Estimated by a model fitted to DFT

Pd (111) on top of β-silicon nitride-structured Si3N4 (0001) was studied in estimated r2SCAN+rVV10 (remark: this method failed its lab check), where its work of separation equals 2.28 J/m².